ML-r2SCAN meta-GGA gives the (310) Sc3O2Se2 surface (C2/m, No. 12) a work function of 3.2 eV.
an ML model of a dielectric-dependent hybrid+SOC gives the Ba0.5Sr0.5Ti0.5Ge0.5O3/LaSc0.5In0.5O3 heterojunction, pseudomorphic on NdScO3(001) (remark: this method failed a lab check) a hole barrier from the first layer into the second of 0.2 eV.
ML-r2SCAN+rVV10 predicts that P-6m2 TaN(10-10) on P-31m PbSb2O6(11-20) (remark: this method failed a lab check) has a work of separation of 1.3 J/m².
ML-r2SCAN meta-GGA predicts that Y4Cu6MnS10 (P-1, No. 2) has a formation energy of -1.3 eV per atom.
ML-r2SCAN meta-GGA predicts that a neutral Zn vacancy in CaZnSi2 (Cmcm) (Zn-rich) has a formation energy of 0.6 eV.
an ML model of the study of adsorption in HSE06 (starting from r2SCAN+rVV10's structures) gives the (110) ErZn11Al surface (C2/m, No. 12) an adsorption energy of H by HSE06 of -0.2 eV.
ML-r2SCAN meta-GGA predicts that Rb4TiSiAs4 (I222, No. 23) has a formation energy of -0.7 eV per atom.
ML-HSE06 hybrid DFT predicts that amorphous Si55Mg45 oxide (remark: a learned potential made the glass) has a predicted gap with tail states of 5.4 eV.
ML-HSE06 hybrid DFT predicts that ordered Ba0.2Sr0.8O (I4/m, No. 87) has a predicted band gap of 4.3 eV.
ML-HSE06 hybrid DFT gives the V_As defect in MgSnAs2 (I-42d, No. 122) (remark: further charges may be stable) a transition level above valence band (+1/0) of 0.5 eV.
ML-r2SCAN+rVV10 gives ZnF2(100) covered by Zn(0001) (remark: this method failed a lab check) a work of separation of 0.3 J/m².
ML-r2SCAN meta-GGA gives Ti8WC4N7 (P-4m2) a predicted band gap of 0.0 eV.
ML-HSE06+SOC gives the GaSb/In0.75Ga0.25P heterojunction, pseudomorphic on InP(001) (remark: this method failed a lab check) a hole barrier from the first layer into the second of 1.2 eV.
ML-HSE06 hybrid DFT gives Co on Mg's site in Mg2BrCl3 (R-3m) (remark: further charges may be stable) a transition level above valence band (0/-1) of 4.7 eV.
ML-HSE06 hybrid DFT predicts that ZnHo2O4 (Fd-3m, No. 227) (remark: without LO-TO splitting) has a highest zone-center phonon of 594 cm⁻¹.
ML-r2SCAN+rVV10 with HSE06 band edges gives the Zr_Y defect in AgCuYGaSe4 (I-4, No. 82) (remark: further charges may be stable) a transition level above valence band (+1/0) of 1.3 eV.
an ML model of a dielectric-dependent hybrid+SOC predicts that the NaTa0.75Sb0.25O3/Ba0.5Sr0.5TiO3 heterojunction, pseudomorphic on SrTiO3(001) (remark: this method failed a lab check) has an electron barrier from the first layer into the second of -0.6 eV.
ML-r2SCAN+rVV10 predicts that Os(0001) on V-ended V2AlC(0001) (211 MAX structure) (remark: this method failed a lab check) has a work of separation of 6.4 J/m².
ML-r2SCAN meta-GGA gives the (11-23) Mg3TaZn2In2Pt2 surface (P63mc, No. 186) a work function of 4.0 eV.
ML-r2SCAN with HSE06's shift gives a-Ge0.62Hf0.35Sb0.03 (remark: a learned potential made the glass; this method failed a lab check) a predicted Tauc gap of 2.1 eV.
ML-r2SCAN meta-GGA gives the (100) CaGe(AsO4)2 surface (C2/m, No. 12) (from the bulk band edges) an ionization energy of 9.3 eV.
ML-r2SCAN meta-GGA gives C11H19Cl2NO3RuS2 (P-1) an electronic permittivity by r2SCAN of 2.9.
ML-r2SCAN meta-GGA predicts that NbPd3In2 (Im-3m, No. 229) has a shear modulus of 36 GPa.
ML-r2SCAN+rVV10 predicts that BaSi2Te5 (P21/c, No. 14) (remark: without LO-TO splitting) has a highest zone-center phonon of 422 cm⁻¹.
ML-r2SCAN+rVV10 with HSE06 band edges predicts that NbN(100)/1L Bi2Te3 (remark: this method failed a lab check) has an electron barrier of -0.9 eV.
ML-r2SCAN+rVV10 predicts that C14H12O8S4 (P-1, No. 2) has a shear modulus of 7 GPa.
ML-r2SCAN+rVV10 gives the (100) MnAu3Te4 surface (P-43m, No. 215) a work function of 5.0 eV.
ML-r2SCAN meta-GGA predicts that Eu2Mg7Be14H46 (P1, No. 1) has an electron effective mass of 1.2 electron masses.
ML-r2SCAN meta-GGA predicts that NiAu5Ga4 (C2/m) has a predicted band gap of 0.0 eV.
ML-HSE06 hybrid DFT gives the Ho_Zn defect in ZnIn2GeAs4 (I-42m, No. 121) (remark: further charges may be stable; 4f levels left out) a transition level above valence band (+1/0) of 0.6 eV.
ML-r2SCAN+rVV10 predicts that P4/mbm V3B2(100) on Pnma SrV2O6(100) (remark: this method failed a lab check) has a work of separation of 2.5 J/m².
ML-r2SCAN meta-GGA predicts that Na2Sn2I3Cl3 (R3, No. 146) has an electronic permittivity of 4.2.